# Neural-network predictions for possibly hypothetical materials (not calculations)

Calculations on a film of ScGe2(010) [Cmcm] on BN(110) [F-43m] with ML-r2SCAN+rVV10 with HSE06 band edges (remark: this method failed a lab check) yield a ΦBn of 2.46 eV.